Output of a DFT surrogate for materials that may not exist (not simulated directly)

Zr3Ga2 on Si(110), with segregated Zr was studied in ML-r2SCAN, where its interfacial energy equals -0.25 J/m2. the Ge(001)/Rh₂P interface was studied in ML-r2SCAN, where its interfacial energy equals 0.81 J/m2. the GaN(0001)/LaSi₂ interface was studied in ML-r2SCAN, where its interfacial energy equals 0.67 J/m2. the 4H-SiC(000-1)/LaSi interface was studied in ML-r2SCAN, where its interfacial energy equals 1.77 J/m2. Within ML-r2SCAN, the In₂AsP(110)/WGe₂ interface is found to have an interfacial energy of 1.22 J/m2. Within ML-r2SCAN, the diamond(001)/W interface is found to have an interfacial energy of 4.42 J/m2. TiPt3 on InAlAs2(001) was studied in ML-r2SCAN, where its interfacial energy equals 0.67 J/m2. Within ML-r2SCAN, the AlSb(001)/ScB₂ interface is found to have an interfacial energy of 1.33 J/m2. Within ML-r2SCAN, Pt3Pb on SiGe(001) is found to have an interfacial energy of -1.84 J/m2. the Si(110)/ScCo interface, with La segregation was studied in ML-r2SCAN, where its interfacial energy equals -0.34 J/m2. the Ge(110)/Yb interface was studied in ML-r2SCAN, where its interfacial energy equals -1.87 J/m2. Within ML-r2SCAN, the Ge(111)/Pt₃In interface is found to have an interfacial energy of -0.25 J/m2. Within ML-r2SCAN, the β-Ga₂O₃(001)/Ta interface is found to have an interfacial energy of -1.33 J/m2. the AlGaN₂(0001)/Pd₃Pb interface was studied in ML-r2SCAN, where its interfacial energy equals 1.31 J/m2. Within ML-r2SCAN, the AlN(0001)/IrGa interface is found to have an interfacial energy of 1.73 J/m2. the InP(110)/RuO₂ interface was studied in ML-r2SCAN, where its interfacial energy equals -2.55 J/m2.